Compound	Space group	Theory	Shear modulus [GPa]
Mg₁₅ZnS₁₆	P4̄2m, #111	ML-r²SCAN+rVV10	21.7
ScZn₂Ga	Pnma, #62	ML-DFT (r2SCAN)	54